| Crystal | Symmetry | Case | Theory | Remark | Result |
|---|---|---|---|---|---|
| Rb4InPa3O12 | Fmm2, orthorhombic | - | ML-HSE06 hybrid DFT | - | estimated band gap 3.08 eV |
| Ti15Sn6As4P2 | P63mc | (11-20) surface | ML-RPBE | - | RPBE adsorption energy of H -0.88 eV |
| Gd3Si5/3C-SiC (001) stack | - | - | ML-r2SCAN meta-GGA | - | interface energy 1.88 J/m² |
| Sr3Mg2ZnNiF14 | P-6m2, hexagonal | T/K = 300 | ML-r2SCAN meta-GGA | - | κL (isotopically pure) 1.66 W/m·K |
| CsBaSb | Pnma, orthorhombic | (011) surface plane | ML-r²SCAN+rVV10 | - | surface energy σ 0.40 J/m² |
| IrGe/β-Ga2O3 (001) stack | - | - | ML-r²SCAN with HSE06 band edges | this method failed a lab check | electron injection barrier 0.87 eV |
| ZnGaON | R3m | temperature: 300 | ML-r2SCAN meta-GGA | - | average lattice thermal conductivity κL at 300 K without isotope scattering (Boltzmann transport equation, r2SCAN) 66 W/m·K |
| C10H22PPt | P-1, triclinic | - | ML-r2SCAN meta-GGA | - | effective mass of electrons 3.9 m₀ |
| Ru (10-11)–1L α-In2Se3 (tetrahedral In down) interface | - | - | ML-r²SCAN+rVV10 with HSE06 band edges | this method failed a lab check | electron injection barrier 0.25 eV |
| junction between HgCdSe (Hg content 31.25%) and HgTe, strained to CdSe (001) | - | - | ML-HSE06+SOC | this method failed a lab check | VBO (first layer relative to the second layer) -1.05 eV |
| Mg2Al3Si2 | C2/m | - | ML-r2SCAN meta-GGA | - | formation enthalpy 0.03 eV/atom |
| La17Al21In2Ga4Au35 | C2/m, monoclinic | (201) surface plane | ML-r2SCAN meta-GGA | - | work function 3.71 eV |
| CaYCuTeSe2 | Cmcm | Al on Ca's site, in the growth that favours it most | ML-r²SCAN+rVV10 with HSE06 band edges | further charges may be stable | midgap formation energy 1.70 eV |
| a-Se49Hf39Si12 | - | - | ML-r²SCAN+rVV10 | a learned potential made the glass | modulus of elasticity in tension 67 GPa |
| GaAs0.75P0.25/In0.5Ga0.5P on GaAs(001) | - | - | ML-HSE06+SOC | this method failed a lab check | VBO (first layer relative to the second layer) 0.39 eV |
| ZnIn2I2F2 | I-4, tetragonal | - | ML-r²SCAN+rVV10 | - | estimated band gap 2.17 eV |